Estimated by a model fitted to DFT

surrogate r2SCAN+rVV10 run on hexagonal Re(10-11)/monoclinic Ni₃Sn₄(001) finished: work of separation (WoS) = 3.5 J/m2
surrogate r2SCAN+rVV10 run on fluorite-type PtIn₂(110)/rhombohedral RbLaS₂(10-14) (remark: this method failed a lab check: work of separation) finished: work of separation (WoS) = 0.7 J/m2
surrogate r2SCAN+rVV10 run on hexagonal Hf₅Si₃(10-11)/hexagonal Hf₅Ge₃(10-11) finished: work of separation (WoS) = 3.7 J/m2
surrogate r2SCAN+rVV10 run on Pm-3m YZn(110) on Im-3m V(110) finished: work of separation (WoS) = 3.2 J/m2
surrogate r2SCAN+rVV10 run on orthorhombic FeAl₃Si₂(110)/monoclinic Te₂O₅(10-1) (remark: this method failed a lab check: work of separation) finished: work of separation (WoS) = 3.2 J/m2
surrogate r2SCAN+rVV10 run on Cu₃Au(111)–ζ-Fe2N-structured Mo₂C(110) interface (remark: this method has passed no lab check, and failed one on pairs that react) finished: interfacial cleavage energy = 3.3 J/m2
surrogate r2SCAN+rVV10 run on trigonal SiO₂(10-11)/trigonal SrMg₂Sb₂(0001) finished: work of separation (WoS) = 1.8 J/m2
surrogate r2SCAN+rVV10 run on Fdd2 Sr3P4(010) on P4/nmm BiOF(001) finished: work of separation (WoS) = 0.7 J/m2
surrogate r2SCAN+rVV10 run on Ti(0001)–Al-terminated 312 MAX-structured Ti₃AlC₂(0001) interface (remark: this method has passed no lab check, and failed one on pairs that react) finished: interfacial cleavage energy = 3.7 J/m2
surrogate r2SCAN+rVV10 run on fcc Cu(100)/cubic Hg₃S₂Cl₂(100) (remark: this method failed a lab check: work of separation) finished: work of separation (WoS) = 1.5 J/m2
surrogate r2SCAN+rVV10 run on hexagonal Ti₂GaC(0001)/cubic SrO(100) (remark: this method failed a lab check: work of separation) finished: work of separation (WoS) = 0.9 J/m2
surrogate r2SCAN+rVV10 run on hexagonal Hf(10-11)/orthorhombic MoGe₂(001) finished: work of separation (WoS) = 4.2 J/m2
surrogate r2SCAN+rVV10 run on tetragonal WSi₂(001)/cubic K₂SnCl₆(100) (remark: this method failed a lab check: work of separation) finished: work of separation (WoS) = 0.3 J/m2
surrogate r2SCAN+rVV10 run on Au(001) on Si2N2O(110) (sinoite structure) (remark: this method failed its lab check) finished: interfacial cleavage energy = 1.3 J/m2
surrogate r2SCAN+rVV10 run on tetragonal TiAl₃(101)/orthorhombic Si₂N₂O(100) (remark: this method failed a lab check: work of separation) finished: work of separation (WoS) = 3.1 J/m2
surrogate r2SCAN+rVV10 run on ε-Cu₁₅Si₄(100)/bct In(110) finished: work of separation (WoS) = 1.9 J/m2